These calculated values have been blurred a little, so none is exact.

Here the binding energy Eb (energy cost of separating the pair) for neutral defects for a Mg-on-Ga substitution paired with a Sc-on-Ga substitution in hexagonal GaN is given by approximate hybrid DFT (HSE06) as -0.01 eV.
For the binding energy Eb (energy cost of separating the pair) for neutral defects for a F-on-O substitution paired with a N-on-O substitution in monoclinic ZrO2, the approximate hybrid DFT (HSE06) value is about 3.61 eV.
System: Ge on Si's site next to interstitial Ni in diamond cubic Si (Fd-3m) (remark: Ge_Si–Ni_i(0) is lower with its parts further apart); functional: approximate hybrid DFT (HSE06); binding energy Eb (energy cost of separating the pair) for neutral defects: -0.8 eV.
For the binding energy Eb (energy cost of separating the pair) for neutral defects of a Ga-on-Si substitution paired with a Si-on-C antisite in 4H-SiC (P6_3mc) (remark: Ga_Si–Si_C can rearrange into a lower defect), approximate hybrid DFT (HSE06) yields 0.8 eV.
Entry for a P-on-Si substitution paired with interstitial N in 4H-SiC (remark: N_i can rearrange into a lower defect): approximate hybrid DFT (HSE06) binding energy Eb (energy cost of separating the pair) for neutral defects = 2.49 eV.
For B at a substitutional site paired with S at a substitutional site in diamond (C), the approximate hybrid DFT (HSE06) binding energy Eb (energy cost of separating the pair) for neutral defects is 5.39 eV.
In this work, the binding energy Eb (energy cost of separating the pair) for neutral defects for Ga at a substitutional site paired with S at a substitutional site in c-Si at the approximate hybrid DFT (HSE06) level is 2.06 eV.
According to approximate hybrid DFT (HSE06), the binding energy Eb (energy cost of separating the pair) for neutral defects for a vacant Ga site paired with interstitial F in wurtzite GaN (P6_3mc) (remark: v_Ga–F_i(0) can rearrange into a lower defect; v_Ga–F_i can rearrange into a lower defect; F_i can rearrange into a lower defect) equals 2.83 eV.
Result for Se on As's site next to Te on As's site in zinc-blende GaAs (F-43m), approximate hybrid DFT (HSE06) level, binding energy Eb (energy cost of separating the pair) for neutral defects: -0.2 eV.
At the approximate hybrid DFT (HSE06) level, the binding energy Eb (energy cost of separating the pair) for neutral defects for a P-on-Si substitution paired with a Ti-on-Si substitution in 4H-SiC is 0.4 eV.
The approximate hybrid DFT (HSE06) prediction for the binding energy Eb (energy cost of separating the pair) for neutral defects of a Cu-on-Zn substitution paired with a vacant O site in wurtzite ZnO is -0.11 eV.
Entry for La on Hf's site next to Mg on Hf's site in monoclinic HfO2 (P21/c) (remark: the host may rearrange around La_Hf–Mg_Hf(0)): approximate hybrid DFT (HSE06) binding energy Eb (energy cost of separating the pair) for neutral defects = about 1.0 eV.
With approximate hybrid DFT (HSE06), the binding energy Eb (energy cost of separating the pair) for neutral defects for Al on Si's site next to O on N's site in β-Si3N4 (P63/m) (remark: the host may rearrange around O_N(0)) is about 4.57 eV.
Our approximate hybrid DFT (HSE06) estimate of the binding energy Eb (energy cost of separating the pair) for neutral defects for a vacancy of Se next to a vacancy of Zn in zinc-blende ZnSe (F-43m) is about 3.97 eV.
For the binding energy Eb (energy cost of separating the pair) for neutral defects of a S-on-N substitution paired with a Si-on-B substitution in BN (F-43m), approximate hybrid DFT (HSE06) yields about 0.36 eV.
